Estimates for ideal, clean interfaces

We ran surrogate r2SCAN+rVV10 on cubic Si (111) on top of rhombohedral AgScO<sub>2</sub> (0001) and found that its ideal work of separation is 1.93 J m⁻². We ran surrogate r2SCAN+rVV10 on Fd-3m ZrMo2(100) on Cmcm NaAlF4(010) (remark: this method failed a lab check: work of separation) and found that its ideal work of separation is 0.61 J m⁻². We ran surrogate r2SCAN+rVV10 on cubic TiW (111) [bcc (111)] on top of cubic TmAu (110) and found that its ideal work of separation is 3.15 J m⁻². We ran surrogate r2SCAN+rVV10 on ε-Cu<sub>15</sub>Si<sub>4</sub> (110) on top of orthorhombic P<sub>2</sub>O<sub>5</sub> (100) (remark: this method failed a lab check: work of separation) and found that its ideal work of separation is 0.48 J m⁻². We ran surrogate r2SCAN+rVV10 on tetragonal ZrSiS (001) on top of cubic Mo<sub>3</sub>Si (111) and found that its ideal work of separation is 2.01 J m⁻². When Fm-3m Ag(110) on R-3m CsICl2(01-12) is calculated with surrogate r2SCAN+rVV10 (remark: this method failed a lab check: work of separation), the ideal work of separation is 0.43 J m⁻². When the Zr-ended SrZrO<sub>3</sub> (010)–Rh (001) interface is calculated with surrogate r2SCAN+rVV10 (remark: this method failed a lab check: a work of adhesion's change between two substrates), the ideal work of separation is 1.71 J m⁻². We ran surrogate r2SCAN+rVV10 on tetragonal Pt<sub>3</sub>Ge (112) on top of cubic AlP (110) (remark: this method failed a lab check: work of separation) and found that its ideal work of separation is 2.14 J m⁻². When cubic MgRh<sub>2</sub>O<sub>4</sub> (110) on top of rhombohedral CsGeI<sub>3</sub> (11-20) is calculated with surrogate r2SCAN+rVV10, the ideal work of separation is 2 J m⁻². When tetragonal Tb<sub>2</sub>O<sub>2</sub>Te (101) on top of orthorhombic YCuS<sub>2</sub> (001) is calculated with surrogate r2SCAN+rVV10, the ideal work of separation is 0.87 J m⁻². When rock-salt InTe (111) on top of β′-NbRu (101) is calculated with surrogate r2SCAN+rVV10, the ideal work of separation is 2.22 J m⁻². We ran surrogate r2SCAN+rVV10 on P63/mmc Ti2GaC(0001) on P63/mcm Sc5Si3(0001) and found that its ideal work of separation is 3.69 J m⁻². When orthorhombic Ca<sub>2</sub>Ge (100) on top of zircon-type ZrSiO<sub>4</sub> (110) is calculated with surrogate r2SCAN+rVV10, the ideal work of separation is 0.77 J m⁻². We ran surrogate r2SCAN+rVV10 on I4/mmm MoSi2(001) on Fm-3m KCl(100) (remark: this method failed a lab check: work of separation) and found that its ideal work of separation is 0.31 J m⁻². When orthorhombic YGe (010) on top of rhombohedral PdCoO<sub>2</sub> (01-12) is calculated with surrogate r2SCAN+rVV10, the ideal work of separation is 2.61 J m⁻². When trigonal TiSe<sub>2</sub> (0001) on top of tetragonal MoSi<sub>2</sub> (001) is calculated with surrogate r2SCAN+rVV10, the ideal work of separation is 0.97 J m⁻². We ran surrogate r2SCAN+rVV10 on NaTl-type LiGa (111) on top of trigonal TiSe<sub>2</sub> (0001) and found that its ideal work of separation is 0.9 J m⁻². We ran surrogate r2SCAN+rVV10 on hcp Os (10-11) on top of β-Ta<sub>2</sub>N (0001) and found that its ideal work of separation is 7.3 J m⁻². We ran surrogate r2SCAN+rVV10 on β-ZrMo<sub>2</sub>O<sub>8</sub> (001) on top of cubic SrF<sub>2</sub> (110) and found that its ideal work of separation is 0.81 J m⁻². We ran surrogate r2SCAN+rVV10 on rutile IrO<sub>2</sub> (110) on top of cubic RbI (100) (remark: this method failed a lab check: work of separation) and found that its ideal work of separation is 0.8 J m⁻². When Pm-3m HfRu(100) on I4/mcm Ta2B(101) is calculated with surrogate r2SCAN+rVV10, the ideal work of separation is 5.47 J m⁻². We ran surrogate r2SCAN+rVV10 on rutile RuO<sub>2</sub> (110) on top of cubic CdTe (100) (remark: this method failed a lab check: work of separation) and found that its ideal work of separation is 0.86 J m⁻². We ran surrogate r2SCAN+rVV10 on AuCu3-type TmIn<sub>3</sub> (110) on top of tetragonal BaHI (001) (remark: this method failed a lab check: work of separation) and found that its ideal work of separation is 0.42 J m⁻². We ran surrogate r2SCAN+rVV10 on rhombohedral ZnPtF<sub>6</sub> (01-12) on top of rhombohedral SrCN<sub>2</sub> (01-12) and found that its ideal work of separation is 0.96 J m⁻². We ran surrogate r2SCAN+rVV10 on rhombohedral RbLuSe<sub>2</sub> (0001) on top of cubic InAs (111)A and found that its ideal work of separation is 0.26 J m⁻². We ran surrogate r2SCAN+rVV10 on P4/mbm Hf3Ge2(110) on Pnma Ni2Si(100) and found that its ideal work of separation is 4.38 J m⁻². We ran surrogate r2SCAN+rVV10 on fcc Pt (111) on top of tetragonal Ba<sub>2</sub>OTe (001) (remark: this method failed a lab check: work of separation) and found that its ideal work of separation is 1.33 J m⁻². We ran surrogate r2SCAN+rVV10 on the Pd<sub>2</sub>Si (11−21)–TiAl (101) interface (remark: this method has passed no lab check, and failed one on pairs that react) and found that its ideal work of separation is 3.47 J m⁻². We ran surrogate r2SCAN+rVV10 on bcc Mo (111) on top of B2 TiRe (100) and found that its ideal work of separation is 5.82 J m⁻². We ran surrogate r2SCAN+rVV10 on hexagonal InN (11-20) on top of rock-salt KF (100) and found that its ideal work of separation is 0.44 J m⁻². We ran surrogate r2SCAN+rVV10 on cubic TaN (100) on top of rhombohedral Bi<sub>2</sub>GeTe<sub>4</sub> (0001) (remark: this method failed a lab check: work of separation) and found that its ideal work of separation is 0.93 J m⁻². We ran surrogate r2SCAN+rVV10 on hexagonal Sc<sub>5</sub>Si<sub>3</sub> (0001) on top of cubic GaAs (111)B (remark: this method failed a lab check: work of separation) and found that its ideal work of separation is 2.49 J m⁻².